| crystal | theory | segregation free energy at grain boundaries (ΔF<sub>seg</sub>) [eV] |
|---|---|---|
| P impurity in Al at T = 400 K | ML-r²SCAN | -0.6 |
| Li impurity in Ru at T = 600 K | ML-r²SCAN | -0.5 |